* Rh2ScSn2 (I4/mmm): ML-r2SCAN lowest plasmon 13.6 eV
* AgAuC2Ni4 (Imm2): ML-r2SCAN bulk over shear modulus 2.93
* Al14GaMn (Cm): ML-r2SCAN spin polarisation at Fermi level -6 %
* CaMgPd (Pnma), neutral Mg vacancy, Mg-rich: ML-r2SCAN change of net moment 0.00 μB
* K3PS4 (Pnma): ML-r²SCAN+rVV10 and r²SCAN highest polar longitudinal frequency 567 cm-1
* Ti5Te6Se2 (C2/m): ML-r²SCAN+rVV10 vibrational free energy (200 K) -0.6 meV/atom
* YRu2CoB2 (Cmmm): ML-r2SCAN interband ε2 (3 eV) 14.8
* film of hcp Os(10-10) on hexagonal ZnS(0001)A [4H polytype]: ML-r²SCAN+rVV10 with HSE06 band edges (remark: this method failed a lab check) hole barrier 1.79 eV
* O3ScY (P63cm), Zr_Sc: ML-r²SCAN with HSE06 band edges (remark: further charges may be stable) transition level below conduction band (+1/0) 0.73 eV
* As2Pd7Zr (I4/mmm): ML-r2SCAN Debye temperature 276 K
* Co5Ta4Si (P4/mmm): ML-r2SCAN spin polarisation at Fermi level 30 %
* P42/mnm MoO2(100) on Fm-3m K2SnCl6(111): ML-r²SCAN+rVV10 shortest distance across 2.87 Å
* Lu2S6Zn3 (R3): ML-r²SCAN shifted to the HSE06 gap refractive index at 589 nm (across c) 2.44
* Rb2AcScTe4 (P2/m): ML-r2SCAN r2SCAN gap without the coupling 1.52 eV
* BaO3S (P21/c): ML-r²SCAN with spin–orbit coupling conduction spin splitting coefficient α 0.0000 eV Å
* Ba2SiS4 (Pnma): ML-r²SCAN+rVV10 net moment 0.000 μB/atom
* La3Fe (Pnma): ML-r2SCAN least unscreened plasma energy over polarisations 1.64 eV
* Ca6PtRh2 (Immm): ML-r2SCAN states at Fermi level with spin-orbit coupling 0.497 per eV per atom
* Ca2F6Ta (P-3m1): ML-r2SCAN electron mass (in the ab plane) 1.69 m_e
* CaY6Al4Cu2Te3As (C2/m): ML-r²SCAN+rVV10 reflectance (450 nm) 38.3 %
* Sr3TeF3 (R-3): ML-r²SCAN with spin–orbit coupling valence spin splitting coefficient α 0.0000 eV Å
* O8P2SrZr (P-1): ML-r2SCAN vibrational free energy (100 K) 87.0 meV/atom
* VCu4In (P21/m): ML-r2SCAN cohesive energy with spin-orbit coupling 3.74 eV/atom
* ordered Cs1.5KRb1.5La2O5 (P-1): ML-r2SCAN density 4.56 g/cm³